Estimates from a network trained on simulations for real and hypothetical materials (not calculations).

Q: What does ML-r2SCAN give for the (2 3 1) La$_2$MnGa$_2$Fe$_2$Au$_3$ surface in I4/m?
A: The workfunction is 3.67 eV.